| compound | symmetry | functional | result |
|---|---|---|---|
| C1 Mg2 O4 | I-42d | ML-r2SCAN, quasi-harmonic to first order | r2SCAN-calculated average linear thermal expansivity at room temperature 1.3 ×10⁻⁶ K⁻¹ |
| Ba1 I8 O24 Sr3 | P-3 | ML-r2SCAN, quasi-harmonic to first order | r2SCAN-calculated average linear thermal expansivity at room temperature 16.7 ×10⁻⁶ K⁻¹ |
| Au1 Y1 | Pm-3m | ML-r²SCAN | average linear thermal expansion coefficient at room temperature 14.2 ×10⁻⁶ K⁻¹ |
| Al1 Mg3 | Fm-3m | ML-r²SCAN | average linear thermal expansion coefficient at room temperature 23.2 ×10⁻⁶ K⁻¹ |
| Ca3BN3 | P4/mmm | ML-r²SCAN | average linear thermal expansion coefficient at room temperature 12.2 ×10⁻⁶ K⁻¹ |
| Rh7Mg | Pm | ML-r²SCAN | average linear thermal expansion coefficient at room temperature 9.0 ×10⁻⁶ K⁻¹ |
| PtGe (platinum monogermanide) | Pnma | ML-r²SCAN | average linear thermal expansion coefficient at room temperature 11.6 ×10⁻⁶ K⁻¹ |
| Ag1 K5 P2 | P6_3/mmc | ML-r²SCAN | average linear thermal expansion coefficient at room temperature 27.4 ×10⁻⁶ K⁻¹ |
| Al1 Ga1 Mg1 O4 | Imma | ML-r²SCAN | average linear thermal expansion coefficient at room temperature 5.9 ×10⁻⁶ K⁻¹ |
| C6 Y1 | Pm-3m | ML-r2SCAN, quasi-harmonic to first order | r2SCAN-calculated average linear thermal expansivity at room temperature 8.7 ×10⁻⁶ K⁻¹ |
| Hf1 O4 Sr2 | Pbam | ML-r²SCAN | average linear thermal expansion coefficient at room temperature 10.2 ×10⁻⁶ K⁻¹ |
| BaBO3 | P21/c | ML-r2SCAN, quasi-harmonic to first order | r2SCAN-calculated average linear thermal expansivity at room temperature 9.7 ×10⁻⁶ K⁻¹ |
| NiAu2O4 | I41/a | ML-r²SCAN | average linear thermal expansion coefficient at room temperature 8.7 ×10⁻⁶ K⁻¹ |
| As1 Na1 Ra1 | F-43m | ML-r2SCAN, quasi-harmonic to first order | r2SCAN-calculated average linear thermal expansivity at room temperature 19.9 ×10⁻⁶ K⁻¹ |
| Cu2 In1 La1 Si1 | P4/nmm | ML-r2SCAN, quasi-harmonic to first order | r2SCAN-calculated average linear thermal expansivity at room temperature 13.7 ×10⁻⁶ K⁻¹ |
| Ba2TiO4 (dibarium titanate) | I4/mmm | ML-r²SCAN | average linear thermal expansion coefficient at room temperature 12.0 ×10⁻⁶ K⁻¹ |